## Fe1 Sb1 [P6₃/mmc, no. 194], V_Fe⁰, μ_Fe at the Fe-rich limit
ML-r2SCAN results
change in net magnetic moment: 2.43 μB

## perovskite InCrO₃, V_O⁰, μ_O at the O-rich limit
ML-r2SCAN+U results
change in net magnetic moment: 0.00 μB

## V2Si [I4/mcm], neutral Si vacancy, Si-rich
ML-r2SCAN results
change in net magnetic moment: 0.00 μB

## KSr2InAs6 [Pmc21], neutral As vacancy, As-rich
ML-r2SCAN results
change in net magnetic moment: 0.98 μB

## TiMnSb [Pnma], neutral Mn vacancy, Mn-rich
ML-r2SCAN results
change in net magnetic moment: -0.50 μB

## Sn2 W1 [Pnma, no. 62], V_W⁰, μ_W at the W-rich limit
ML-r2SCAN results
change in net magnetic moment: 0.01 μB

## Nb2 Ta1 [Pnma, no. 62], V_Ta⁰, μ_Ta at the Ta-rich limit
ML-r2SCAN results
change in net magnetic moment: 0.00 μB

## O3 Pd1 Th1 [Pnma, no. 62], V_Pd⁰, μ_Pd at the Pd-rich limit
ML-r2SCAN results
change in net magnetic moment: 0.72 μB

## La1 O6 Te1 Y1 [P3m1, no. 156], V_La⁰, μ_La at the La-rich limit
ML-r2SCAN results
change in net magnetic moment: 1.19 μB

## Ge1 V3 [Pm3̄n, no. 223], Vac_V⁰, μ_V at the V-rich limit
ML-r2SCAN results
change in net magnetic moment: 0.21 μB

## C2 Fe2 Mn3 Sc1 [P3m1, no. 156], V_C⁰, μ_C at the C-rich limit
ML-r2SCAN results
change in net magnetic moment: 1.69 μB

## AlRuSn [Pnma], neutral Ru vacancy, Ru-rich
ML-r2SCAN results
change in net magnetic moment: 0.00 μB